A fitted model's guesses for possibly hypothetical materials.

[ML-r²SCAN] film of crystalline La3ZrN4 on a-HfO2 (remark: a learned potential made the glass; this method failed a lab check): WF_eff = 3.37 eV
[ML-r²SCAN] AlMg on amorphous ZrO2 with 2 O/nm² between them (remark: a learned potential made the glass; this method failed a lab check): WF_eff = 3.49 eV
[ML-r²SCAN] Sb3Pt on amorphous ZrO2 (remark: a learned potential made the glass; this method failed a lab check): WF_eff = 4.70 eV
[ML-r²SCAN] film of crystalline W3Ru on a-ZrO2, interfacial oxygen 7 nm⁻² (remark: a learned potential made the glass; this method failed a lab check): WF_eff = 4.59 eV
[ML-r²SCAN] crystalline Zr3Mg on amorphous Al2O3 with 4.5 O/nm² between them (remark: a learned potential made the glass; this method failed a lab check): WF_eff = 3.48 eV
[ML-r²SCAN] crystalline Sn3Au on amorphous HfSiO4 (remark: a learned potential made the glass; this method failed a lab check): WF_eff = 4.52 eV
[ML-r²SCAN] ScCu on amorphous HfO2 (remark: a learned potential made the glass; this method failed a lab check): WF_eff = 3.39 eV
[ML-r²SCAN] film of CdHf on a-ZrO2, interfacial oxygen 4.5 nm⁻² (remark: a learned potential made the glass; this method failed a lab check): WF_eff = 3.62 eV